Predictions of a model fitted to DFT for real and hypothetical materials (not simulated directly).

Task: estimate the ML-DD-RSH-CAM result for a Sc-for-Se substitution (Sc_Se) in In6Ga2Se9S3 (space group P-6m2, #187) (remark: further charges may be stable).
Answer: charge-state transition level (0/−) referenced to the VBM 1.95 eV

Q: What does ML-r2SCAN with HSE06 band edges give for a Ge-for-P substitution (Ge_P) in Ca3Si8P14 (space group P2_1/c, #14) (remark: further charges may be stable)?
A: The charge-state transition level (0/−) referenced to the VBM is 0.16 eV.

Q: What does ML-r2SCAN+rVV10 with HSE06 band edges give for a Zr-for-Sc substitution (Zr_Sc) in Sc2Ge3Rh6S18 (space group P1, #1) (remark: further charges may be stable)?
A: The charge-state transition level (0/−) referenced to the VBM is 1.74 eV.

Task: estimate the ML-r2SCAN with HSE06 band edges result for a W-for-Nb substitution (W_Nb) in LuNbO3 (space group P-1, #2) (remark: further charges may be stable).
Answer: charge-state transition level (0/−) referenced to the VBM 1.63 eV

Task: estimate the ML-r2SCAN with HSE06 band edges result for a N-for-O substitution (N_O) in NaAu(IO3)4 (space group P1, #1) (remark: further charges may be stable).
Answer: charge-state transition level (0/−) referenced to the VBM 2.23 eV

Task: estimate the ML-r2SCAN with HSE06 band edges result for N on S's site in Ga5As3S3 (space group Pmm2) (remark: further charges may be stable).
Answer: charge-state transition level (0/−) referenced to the VBM 0.23 eV

Task: estimate the ML-hybrid DFT (HSE06) result for antisite Cu on the Sc sublattice (Cu_Sc) in BiCuScS3 (space group P2_12_12_1, #19) (remark: further charges may be stable).
Answer: charge-state transition level (0/−) referenced to the VBM 0.04 eV

Q: What does ML-r2SCAN with HSE06 band edges give for a Co-for-Ca substitution (Co_Ca) in CaO (space group Fm-3m, #225) (remark: further charges may be stable)?
A: The charge-state transition level (0/−) referenced to the VBM is 3.77 eV.

Q: What does ML-hybrid DFT (HSE06) give for a Gd-for-Na substitution (Gd_Na) in CsRbNaSb (space group P-3m1, #164) (remark: further charges may be stable; 4f levels left out)?
A: The charge-state transition level (0/−) referenced to the VBM is 1.47 eV.

Q: What does ML-r2SCAN with HSE06 band edges give for an Al-for-Hf substitution (Al_Hf) in Hf3GeO8 (space group I-42m, #121) (remark: further charges may be stable)?
A: The charge-state transition level (0/−) referenced to the VBM is 0.97 eV.

Q: What does ML-hybrid DFT (HSE06) give for a Mg-for-Al substitution (Mg_Al) in Al2CS (space group P-4m2, #115) (remark: further charges may be stable)?
A: The charge-state transition level (0/−) referenced to the VBM is 0.86 eV.

Q: What does ML-r2SCAN with HSE06 band edges give for a Li-for-Mg substitution (Li_Mg) in SrMg3(CO3)4 (space group R32, #155) (remark: further charges may be stable)?
A: The charge-state transition level (0/−) referenced to the VBM is 1.87 eV.

Task: estimate the ML-hybrid DFT (HSE06) result for a Ni-for-O substitution (Ni_O) in kappa-Al2O3 (remark: further charges may be stable).
Answer: charge-state transition level (0/−) referenced to the VBM 4.70 eV

Task: estimate the ML-r2SCAN with HSE06 band edges result for N on S's site in Ga4C2SeS (space group I-4) (remark: further charges may be stable).
Answer: charge-state transition level (0/−) referenced to the VBM 0.13 eV

Q: What does ML-r2SCAN with HSE06 band edges give for C on Bi's site in AgBiS2 (space group R-3m) (remark: further charges may be stable)?
A: The charge-state transition level (0/−) referenced to the VBM is 0.14 eV.

Task: estimate the ML-hybrid DFT (HSE06) result for antisite Au on the K sublattice (Au_K) in KAu2NbSe4 (space group Ama2, #40) (remark: further charges may be stable).
Answer: charge-state transition level (0/−) referenced to the VBM 1.76 eV

Q: What does ML-r2SCAN with HSE06 band edges give for a Sn-for-Ge substitution (Sn_Ge) in ZnAl2GeN4 (space group I-42m, #121) (remark: further charges may be stable)?
A: The charge-state transition level (0/−) referenced to the VBM is 4.52 eV.

Q: What does ML-r2SCAN+rVV10 with HSE06 band edges give for a Sn-for-Sb substitution (Sn_Sb) in YSbSe3 (space group P2_1/m, #11) (remark: further charges may be stable)?
A: The charge-state transition level (0/−) referenced to the VBM is 0.29 eV.

Task: estimate the ML-r2SCAN with HSE06 band edges result for C on O's site in SrVO2(SeO3)F (space group Pbca) (remark: further charges may be stable).
Answer: charge-state transition level (0/−) referenced to the VBM 3.24 eV

Q: What does ML-hybrid DFT (HSE06) give for a Ba-site vacancy (V_Ba) in BaY2Hf4Te12 (space group C2/m, #12) (remark: further charges may be stable)?
A: The charge-state transition level (0/−) referenced to the VBM is 0.06 eV.

Task: estimate the ML-hybrid DFT (HSE06) result for a Sb-for-Se substitution (Sb_Se) in BaSe3 (space group P-42_1m, #113) (remark: further charges may be stable).
Answer: charge-state transition level (0/−) referenced to the VBM 0.96 eV

Q: What does ML-hybrid DFT (HSE06) give for antisite Cd on the Sn sublattice (Cd_Sn) in Cd6SnSe8 (space group F-43m, #216) (remark: further charges may be stable)?
A: The charge-state transition level (0/−) referenced to the VBM is 0.35 eV.

Task: estimate the ML-hybrid DFT (HSE06) result for antisite N on the Bi sublattice (N_Bi) in Bi3O3N (space group R-3m, #166) (remark: further charges may be stable).
Answer: charge-state transition level (0/−) referenced to the VBM 1.34 eV

Task: estimate the ML-hybrid DFT (HSE06) result for a N-for-O substitution (N_O) in Li2O2 (space group C2/m, #12) (remark: further charges may be stable).
Answer: charge-state transition level (0/−) referenced to the VBM 3.79 eV

Q: What does ML-r2SCAN with HSE06 band edges give for Sb vacancy in GaAl2Sb3 (space group Cc) (remark: further charges may be stable)?
A: The charge-state transition level (0/−) referenced to the VBM is 0.53 eV.

Task: estimate the ML-r2SCAN with HSE06 band edges result for a Br-for-Se substitution (Br_Se) in Cu3PSe4 (space group I-42m, #121) (remark: further charges may be stable).
Answer: charge-state transition level (0/−) referenced to the VBM 0.41 eV

Task: estimate the ML-r2SCAN+rVV10 with HSE06 band edges result for a Br-for-Se substitution (Br_Se) in Ag2In2SeS3 (space group C2, #5) (remark: further charges may be stable).
Answer: charge-state transition level (0/−) referenced to the VBM 1.57 eV

Q: What does ML-DD-RSH-CAM give for Al on Ge's site in Ge(SeO3)2 (space group P21/c) (remark: further charges may be stable)?
A: The charge-state transition level (0/−) referenced to the VBM is 1.90 eV.

Q: What does ML-DD-RSH-CAM give for a C-for-As substitution (C_As) in BeAs2 (space group C2/c, #15) (remark: further charges may be stable)?
A: The charge-state transition level (0/−) referenced to the VBM is 0.00 eV.

Q: What does ML-hybrid DFT (HSE06) give for a Sn-for-Sb substitution (Sn_Sb) in SbO(AsO4) (space group P2_12_12_1, #19) (remark: further charges may be stable)?
A: The charge-state transition level (0/−) referenced to the VBM is 1.21 eV.

Q: What does ML-r2SCAN with HSE06 band edges give for a Mg-for-Al substitution (Mg_Al) in tetragonal Al2S3 (remark: further charges may be stable)?
A: The charge-state transition level (0/−) referenced to the VBM is 0.47 eV.

Task: estimate the ML-DD-RSH-CAM result for antisite N on the Cs sublattice (N_Cs) in Cs(NH3)NH2 (space group Pnma, #62) (remark: further charges may be stable).
Answer: charge-state transition level (0/−) referenced to the VBM 4.68 eV